Surrogate-model predictions

Formula & System & Method & Remark & Transition level above valence band (+3/+2) [eV] \\
\hline
baddeleyite (ZrO2) & first-neighbour pair formed by K on the Zr sublattice and the Re-on-Zr substitution & ML-estimated HSE06 & shallow levels aren't counted & 0.43 \\